Mg2YV3O11 (magnesium yttrium vanadium oxide) (P-1, No. 2) | ML-r²SCAN | static dielectric constant κ: 11.7